Estimates for ideal, clean interfaces

[ML-estimated r²SCAN+rVV10] Mo₃Te₄(101̄1)/TiO₂(110) (P4₂/mnm) (remark: this method failed a lab check: work of separation): ideal work of separation (W_sep) = 0.3 J m⁻²
[ML-estimated r²SCAN+rVV10] PtIn₂(110)/Ir₂Si(001): ideal work of separation (W_sep) = 2.6 J m⁻²
[ML-estimated r²SCAN+rVV10] TeO₂(100)/CuBSe₂(110): ideal work of separation (W_sep) = 0.4 J m⁻²
[ML-estimated r²SCAN+rVV10] Cr(100)/MgAu(111): ideal work of separation (W_sep) = 2.5 J m⁻²